Estimated by a model fitted to DFT

estimated r²SCAN+rVV10 run on CuAlS2(110) (I-42d)/CdS(110) (F-43m) finished: work of separation = 0.5 J/m^2
estimated r²SCAN+rVV10 run on RbSmSe2(10-14) (R-3m)/LuNiSb(110) (F-43m) finished: work of separation = 0.9 J/m^2
estimated r²SCAN+rVV10 run on Pm-3m LaSn3(111) on P-3m1 ZrTe2(0001) finished: work of separation = 0.7 J/m^2
estimated r²SCAN+rVV10 run on interface between Os(0001) and SnO2-terminated BaSnO3(001) (remark: this method failed a lab check: a work of adhesion's change between two substrates) finished: work of separation = 2.3 J/m^2
estimated r²SCAN+rVV10 run on Ti3Se4(11-20) (P63/m)/AuSn(10-10) (P63/mmc) finished: work of separation = 0.6 J/m^2
estimated r²SCAN+rVV10 run on V3B2(100) (P4/mbm)/PdCoO2(01-12) (R-3m) finished: work of separation = 3.8 J/m^2
estimated r²SCAN+rVV10 run on Dy(10-10) (P63/mmc)/BaF2(110) (Fm-3m) (remark: this method failed a lab check: work of separation) finished: work of separation = 0.9 J/m^2
estimated r²SCAN+rVV10 run on interface between Na(110) and β-gallia-type Ga2O3(100) (remark: this method failed a lab check: a work of adhesion's change between two substrates) finished: work of separation = 0.8 J/m^2
estimated r²SCAN+rVV10 run on Im-3m W(110) on Fd-3m LaNi2(100) finished: work of separation = 3.8 J/m^2
estimated r²SCAN+rVV10 run on Au(110) (Fm-3m)/W5Si3(110) (I4/mcm) finished: work of separation = 3.3 J/m^2
estimated r²SCAN+rVV10 run on Mo(110) (Im-3m)/AlP(111)A (F-43m) (remark: this method failed a lab check: work of separation) finished: work of separation = 3 J/m^2
estimated r²SCAN+rVV10 run on P42/nmc ZrO2(001) on Fm-3m AgBr(100) finished: work of separation = 0.4 J/m^2